Machine-learning estimates, not calculations

{"compound": "C2/c Li3TaO4(001) on Pm-3m RbAu(100)", "method": "surrogate r2SCAN+rVV10", "interface separation energy [J/m^2]": 0.45}
{"compound": "Fm-3m CoSi2(110)/Pm-3m NdHg(111) interface", "method": "surrogate r2SCAN+rVV10", "interface separation energy [J/m^2]": 2.73}